Surrogate-model predictions

Task: estimate the ML-predicted HSE06 result for Sb atom at an interstitial site with charge -1 in tetragonal ZrO2.
Answer: long-range migration barrier 1.02 eV

Q: What does ML-estimated DFT (r2SCAN) give for interstitial vanadium diffusion in bixbyite scandium(III) oxide (Ia-3) (1+ charge state)?
A: The migration barrier is 2.03 eV.

Task: estimate the estimated HSE06 result for mobile interstitial Cu [+2] in C (diamond-cubic).
Answer: kinetic barrier to long-range diffusion 0.51 eV

Task: estimate the ML-predicted r2SCAN result for interstitial Br diffusion in SnO2 (P42/mnm) (rutile, charge -1).
Answer: rate-limiting migration barrier 0.39 eV

Q: What does ML-r2SCAN give for Ta on interstitial sites carrying total charge +2 in silicon?
A: The long-range migration barrier is 2.35 eV.

Task: estimate the ML-predicted r2SCAN result for Au_int in charge state 0 in wurtzite BeO.
Answer: kinetic barrier to long-range diffusion 0.75 eV

Q: What does estimated HSE06 give for interstitial In atoms [+1] in zinc-blende ZnTe?
A: The migration energy is 1.07 eV.

Task: estimate the ML-predicted HSE06 result for Fe_Y + V_Y complex in charge state -3 in rhombohedral YOF.
Answer: migration barrier 2.72 eV

Q: What does ML-r2SCAN give for Br migration by the interstitial mechanism in Cu2O (Pn-3m) (cuprite, charge -1)?
A: The long-range migration barrier is 0.22 eV.

Q: What does ML-r2SCAN give for B in interstitial configuration in bcc Nb?
A: The hopping barrier for long-range diffusion is 1.01 eV.

Task: estimate the ML-predicted r2SCAN result for the +2 state of the interstitial Ba atom in Ga2O3 (β-phase).
Answer: migration barrier 1.16 eV

Q: What does ML-predicted HSE06 give for vacancy-mediated Co diffusion in SiC (F-43m) (3C, on Si's site, paired with a vacancy of Si, charge +1)?
A: The diffusion barrier is 6.17 eV.

Task: estimate the estimated r2SCAN result for Ta atom at an interstitial site with charge +3 in CdTe (F-43m) (zinc-blende).
Answer: energy barrier for diffusion (excluding formation) 1.24 eV

Q: What does surrogate r2SCAN give for vacancy-mediated Mn_Hf (V_Hf partner) in the -1 charge state in HfO2 (P21/c) (monoclinic)?
A: The rate-limiting migration barrier is 2.95 eV.

Task: estimate the surrogate r2SCAN result for diffusion of interstitial vanadium in rutile titanium dioxide (q = +3).
Answer: migration barrier 1.03 eV

Task: estimate the estimated HSE06 result for Sb_int in charge state +1 in WSe2 (P63/mmc) (bulk 2H).
Answer: migration energy 1.09 eV

Task: estimate the ML-estimated r2SCAN result for the P_O-V_O pair carrying total charge +1 in Al2O3 (C2/m) (θ-phase).
Answer: energy barrier for diffusion (excluding formation) 2.86 eV

Q: What does ML-r2SCAN give for interstitially diffusing W carrying total charge +1 in GeO2 (P3121) (α-quartz)?
A: The hopping barrier for long-range diffusion is 1.25 eV.

Q: What does ML-r2SCAN give for vacancy-mediated nitrogen diffusion in GaP (F-43m) (zinc-blende, on P's site, paired with a vacancy of P, charge +1)?
A: The rate-limiting migration barrier is 2.68 eV.

Q: What does ML-estimated HSE06 give for interstitial H atoms in the -1 charge state in GaN (wurtzite)?
A: The migration enthalpy is 1.36 eV.

Q: What does ML-r2SCAN give for Ti in interstitial configuration with charge +1 in HfSiO4 (I41/amd) (zircon-type)?
A: The migration barrier is 0.72 eV.

Q: What does ML-estimated r2SCAN give for Cr migration by the interstitial mechanism in BN (P63/mmc) (hexagonal, charge +1)?
A: The kinetic barrier to long-range diffusion is 0.35 eV.

Task: estimate the ML-estimated HSE06 result for S_As with a neighbouring V_As [0] in GaAs (zinc-blende).
Answer: migration barrier 2.6 eV

Q: What does estimated r2SCAN give for Co(Si) diffusing via V(Si) in C54 TiSi2?
A: The kinetic barrier to long-range diffusion is 1.13 eV.

Q: What does ML-estimated r2SCAN give for Zr on interstitial sites with charge +1 in GaSb (zinc-blende)?
A: The kinetic barrier to long-range diffusion is 1.54 eV.

Task: estimate the estimated r2SCAN result for Ge(W) diffusing via V(W) in W (Im-3m) (bcc).
Answer: migration barrier 2.19 eV

Task: estimate the estimated HSE06 result for As hopping via vacancies in ZnSe (F-43m) (zinc-blende, on Zn's site, paired with a vacancy of Zn, charge -2).
Answer: migration barrier 1.76 eV

Task: estimate the ML-r2SCAN result for C-site Zn with an adjacent C vacancy in rock-salt TiC.
Answer: energy barrier for diffusion (excluding formation) 4.36 eV

Task: estimate the ML-r2SCAN result for O-site I with an adjacent O vacancy with charge +1 in ZnO (wurtzite).
Answer: migration barrier 2.78 eV

Q: What does ML-estimated r2SCAN give for Sc in interstitial configuration in the +3 charge state in Si2N2O (orthorhombic)?
A: The migration barrier is 0.97 eV.

Q: What does ML-estimated HSE06 give for the Si interstitial [+2] in wurtzite AlN?
A: The kinetic barrier to long-range diffusion is 1.38 eV.

Task: estimate the ML-estimated HSE06 result for Ag on interstitial sites, q = +2 in In2O3 (Ia-3) (bixbyite).
Answer: migration barrier 0.62 eV